* Hg3W6As4S12 (space group P42/mcm), W-on-Hg antisite defect, in the growth that favours it most: ML-r²SCAN with HSE06 band edges (remark: further charges may be stable) formation energy with the Fermi level at midgap 3.85 eV
* SnCu2SiS4 (space group P3121), Cu vacancy (V_Cu) diffusion, ion charge: 1, path: the easiest: ML-HSE06 on a learned potential's paths migration barrier 0.67 eV
* NaHoF4 (sodium holmium tetrafluoride) (space group I4/mcm): ML-r2SCAN (remark: 4f levels left out) predicted bandgap energy 7.70 eV
* Mo3InLiO8 (space group P3m1), Pm-on-Mo substitution: ML-r²SCAN with HSE06 band edges (remark: further charges may be stable; 4f levels left out) ε(0/-) − Ev 1.66 eV